| crystal | theory | remark | Schottky barrier height for electrons [eV] |
|---|---|---|---|
| ruthenium aluminide (100) (Pm3̄m)/chromium nitride (100) (Fm3̄m) Schottky contact | ML-r2SCAN+rVV10 with HSE06 band edges | this method failed a lab check | 0.4 |
| SrNb₄O₆(001) (P4/mmm)/boron subphosphide (101̄1) (R3̄m) Schottky contact | ML-r2SCAN+rVV10 with HSE06 band edges | this method failed a lab check | 1.4 |
| CuAu(101) (P4/mmm)/KPrTe₂(101̄4) (R3̄m) Schottky contact | ML-r2SCAN+rVV10 with HSE06 band edges | this method failed a lab check; 4f levels left out | 0.5 |
| Fm-3m InTe(100) on Pnma CaMnO3(100) | ML-r2SCAN+rVV10 with HSE06 band edges | this method failed a lab check | 0.0 |
| indium(101) (I4/mmm)/AgCd₂GaS₄(100) (Pmn2₁) Schottky contact, fit 2 | ML-r2SCAN+rVV10 with HSE06 band edges | this method failed a lab check | 0.6 |
| Pnma CoB(210) on R-3m Ba2NF(10-14) | ML-r2SCAN+rVV10 with HSE06 band edges | this method failed a lab check | 0.8 |
| PdHg(111) (P4/mmm)/calcium telluride (100) (Fm3̄m) Schottky contact | ML-r2SCAN+rVV10 with HSE06 band edges | this method failed a lab check | 0.9 |
| zirconium ditelluride (0001) (P3̄m1)/nickel oxide (100) (Fm3̄m) Schottky contact | ML-r2SCAN+rVV10 with HSE06 band edges | this method failed a lab check | 3.3 |
| Fm-3m TbAs(100) on Pnnm RuAs2(101) | ML-r2SCAN+rVV10 with HSE06 band edges | this method failed a lab check; 4f levels left out | 0.5 |
| Fm-3m Au(111) on P42/mnm Bi2MgO6(110) | ML-r2SCAN+rVV10 with HSE06 band edges | this method failed a lab check | -0.7 |
| Fm-3m NdSb(100) on Aem2 Bi2TeO5(100) | ML-r2SCAN+rVV10 with HSE06 band edges | this method failed a lab check; 4f levels left out | 0.3 |
| CuAl(112̄) (C2/m)/silver gallium telluride (103) (I4̄2d) Schottky contact | ML-r2SCAN+rVV10 with HSE06 band edges | this method failed a lab check | 0.5 |